Properties predicted by machine learning.

Pd(001) on Li2CO3(001) (zabuyelite structure); ML-r2SCAN+rVV10 with HSE06 band edges; n-type SBH: 4.3 eV
CuAu(101) on MgWO4(−111) (wolframite structure); ML-r2SCAN+rVV10 with HSE06 band edges; n-type SBH: 0.9 eV
interface between RuAl(110) and HfSiO₄(100); ML-r2SCAN+rVV10 with HSE06 band edges; n-type SBH: 2.7 eV
interface between Cu(001) and α-silicon nitride-type Si₃N₄(101̄0); ML-r2SCAN+rVV10 with HSE06 band edges; n-type SBH: 4.0 eV
interface between TiAl(101) and BeO(101̄0); ML-r2SCAN+rVV10 with HSE06 band edges; n-type SBH: 4.8 eV
interface between NiAl(110) and La₂SiO₅(1̄01); ML-r2SCAN+rVV10 with HSE06 band edges; n-type SBH: 2.6 eV
Ni(111) on Li2O(110) (antifluorite structure); ML-r2SCAN+rVV10 with HSE06 band edges; n-type SBH: 3.6 eV
interface between Mo(110) and WO₃(001); ML-r2SCAN+rVV10 with HSE06 band edges; n-type SBH: 0.1 eV
Pt(001) on LiGaO2(100) (β-NaFeO2 structure); ML-r2SCAN+rVV10 with HSE06 band edges; n-type SBH: 2.2 eV
interface between Bi(0001) and Sn-ended SrSnO₃(010); ML-r2SCAN+rVV10 with HSE06 band edges; n-type SBH: 1.0 eV
interface between CuAu(101) and SrMoO₄(001); ML-r2SCAN+rVV10 with HSE06 band edges; n-type SBH: 1.2 eV
interface between Ga(010) and LaInO₃(010); ML-r2SCAN+rVV10 with HSE06 band edges; n-type SBH: 1.5 eV